Properties predicted by machine learning for possibly hypothetical materials

formula; space group; functional; remark; highest optical phonon frequency at Γ [cm^-1]
Mg3SeS2; Cmcm; ML-r2SCAN+rVV10; without LO-TO splitting; 381
Cd2Al2Te5; R3m; ML-r2SCAN+rVV10; without LO-TO splitting; 367
CaMg2CrN4; Pmn21; ML-DFT (r2SCAN); without LO-TO splitting; 891
ScSnSe3; R-3; ML-r2SCAN+rVV10; without LO-TO splitting; 270
NaCuPuTe3; Cmcm; ML-r2SCAN+rVV10; without LO-TO splitting; 182
Rb6CeAg6P9; P-1; ML-DFT (r2SCAN); without LO-TO splitting; 437
C5H6O3; P212121; ML-DFT (r2SCAN); without LO-TO splitting; 3223
V5As3; Pnma; ML-DFT (r2SCAN); without LO-TO splitting; 347
Ti2PoS6; C2/m; ML-r2SCANh; without LO-TO splitting; 362
Mg7NiO8; P4/mmm; ML-r2SCAN+U; without LO-TO splitting; 598
Mg2MnNbO6; P31m; ML-r2SCAN+U; without LO-TO splitting; 786
La2(SeO4)3; P2/c; ML-PBEsol+U; without LO-TO splitting; 942
Cs3In2BiAs2; Cmce; ML-r2SCAN+rVV10; without LO-TO splitting; 206
Na8Fe4As2O13; Cm; ML-r2SCAN+U+rVV10; without LO-TO splitting; 784
Be7Zn6Ga2S16; I-4; ML-B3LYP; without LO-TO splitting; 583
Ca2CoWO6; P21/c; ML-r2SCAN+U; without LO-TO splitting; 817
PdIr5; Cmmm; ML-DFT (r2SCAN); without LO-TO splitting; 212
Na8Ti8SnGe3Sb4; I-42d; ML-DFT (r2SCAN); without LO-TO splitting; 306
Li6Ca2PrYSi2N8; P-1; ML-DFT (r2SCAN); without LO-TO splitting; 848
ZrCa2; I41/amd; ML-DFT (r2SCAN); without LO-TO splitting; 204
MgV4O8; Pm; ML-r2SCAN+U; without LO-TO splitting; 727
Sr3Al2P4; Pnma; ML-r2SCAN+rVV10; without LO-TO splitting; 433
Sn2SbF8; C2/m; ML-DFT (r2SCAN); without LO-TO splitting; 521
Zr7NbO16; P1; ML-PBE0; without LO-TO splitting; 767